Task: estimate the ML-HSE06 with spin-orbit coupling result for Ag2CoSnS4 in I-4.
Answer: predicted energy gap 1.68 eV

Q: What does ML-DD-r2SCANH with spin-orbit coupling give for La7Ga6Bi5O27 in P-1?
A: The predicted energy gap is 4.36 eV.

Q: What does ML-HSE give for Ge5O4(O2) in C2/m?
A: The predicted energy gap is 2.80 eV.

Q: What does ML-HSE give for LiZnBr3 in C2/c?
A: The predicted energy gap is 4.74 eV.

Task: estimate the ML-HSE result for KCdIrBr6 in P312, #149.
Answer: predicted energy gap 3.34 eV

Task: estimate the ML-HSE result for SiBr4 in P21/c.
Answer: predicted energy gap 5.43 eV

Task: estimate the ML model of an optimally tuned hybrid with spin-orbit coupling result for Na7TlBr8 in P4/mmm, #123.
Answer: predicted energy gap 4.19 eV

Task: estimate the ML-HSE result for Na3EuGe3O8(OH)2 in Pnma.
Answer: predicted energy gap 3.75 eV

Task: estimate the ML-HSE result for Na3BaNp2N6 in P-4, #81.
Answer: predicted energy gap 1.85 eV

Task: estimate the ML-HSE result for SrCuV2O7 in Pnma, #62.
Answer: predicted energy gap 3.76 eV

Task: estimate the ML-GW (G0W0@r2SCAN) result for KAgNb4P2S20 in P1, #1.
Answer: predicted energy gap 2.71 eV

Q: What does ML-HSEsol give for NaZnSnSb4Te9As3 in R3m, #160?
A: The predicted energy gap is 0.07 eV.